ML estimates for possibly hypothetical materials.

ML-r2SCAN run on strontium aluminum oxide SrAl4O6 (space group P-31c) finished: electronic dielectric constant = 3.4
ML-r2SCAN+U+rVV10 run on potassium copper chromium fluoride K2CuCrF6 (space group Fm-3m) finished: hole effective mass = 4 m0
ML-r2SCAN, quasi-harmonic to first order run on zirconium gold carbide ZrAu4C4 (space group P-3m1) finished: mean linear thermal expansion coefficient at 300 K from r2SCAN = 10 ×10⁻⁶ K⁻¹
ML-r2SCAN run on Sr2Ca6MgCu9Rh12 (space group I4/mmm) finished: ΔHf = -0.3 eV/atom
ML-r2SCAN+U and HSE06 run on magnesium manganese vanadium oxide Mg5MnV2O8 (space group I2_12_12_1) finished: electronic dielectric constant = 3.7
ML-HSE06 + SOC run on In0.25Ga0.75As/AlAs on InP(001) (remark: this method failed a lab check) finished: conduction band step from In0.25Ga0.75As to AlAs = 0.5 eV
ML-r2SCAN run on LaWBO6 (space group P2_1) finished: r2SCAN-calculated ε_inf = 3.8
ML-r2SCAN run on CaLiBi intermetallic (space group P6_3mc) finished: ΔHf = -0.9 eV/atom
ML-r2SCAN run on silver ditungstate (space group P-1) finished: r2SCAN-calculated ε_inf = 5.0
ML-r2SCAN+rVV10 run on amorphous Sn0.47Mg0.31Si0.22O1.69 (remark: a learned potential made the glass) finished: E-modulus = 113 GPa
ML-HSE06 + SOC run on GaAs0.75Sb0.25/In0.4375Ga0.5625As on GaSb(001) (remark: this method failed a lab check) finished: conduction band step from GaAs0.75Sb0.25 to In0.4375Ga0.5625As = -0.2 eV
ML-r2SCAN run on lanthanum cobalt boride LaCo5B2 (space group Immm) finished: bulk elastic modulus = 164 GPa
ML-r2SCAN+rVV10 run on a-(SnO2)0.824(Ga2O3)0.135(Y2O3)0.041 (remark: a learned potential made the glass) finished: E-modulus = 129 GPa
ML-r2SCAN+rVV10, quasi-harmonic to first order run on ordered Ti4Mo0.25W0.75C5 (space group Pmmm) finished: mean linear thermal expansion coefficient at 300 K from r2SCAN = 6 ×10⁻⁶ K⁻¹
ML-r2SCAN run on barium thorium iridium telluride BaTh2IrTe6 (space group C2/m) finished: ΔHf = -1.3 eV/atom
ML-PBEsol run on TmGaAl intermetallic (space group P-6m2) finished: ΔHf = -0.6 eV/atom
ML-r2SCAN run on Ni4ClF7 (space group Pbcn) finished: electron effective mass m* = 13 m0
ML-r2SCAN run on BaLa2In2O7 (space group P42/mnm), (111) surface finished: E_ads of CO (r2SCAN) = -1.0 eV
ML-r2SCAN+rVV10 run on Fm-3m Li2S(110) on I41/amd WB(112), fit 2 (remark: this method failed a lab check) finished: interface separation energy = 1.2 J/m^2
ML-HSE06 run on lithium magnesium indium nitride LiMg2In2N3 (space group C2/c) finished: predicted band-gap energy = 1.5 eV
ML-r2SCAN+rVV10 run on C13H10Ag3As2NO5 (space group P-1), (111) surface finished: γ_surf = 0.2 J/m^2
ML-r2SCAN+rVV10 run on a-Si18Te47Se35 (at.%) (remark: a learned potential made the glass) finished: formation energy per atom = -0.1 eV/atom
ML-r2SCAN with HSE06 band edges run on Ta5As4 on AlGaN2(000-1) (remark: this method failed a lab check) finished: n-type SBH = 1.9 eV
ML-r2SCAN with HSE06 band edges run on Cu2Sb on 3C-SiC(001) (remark: this method failed a lab check) finished: n-type SBH = 0.4 eV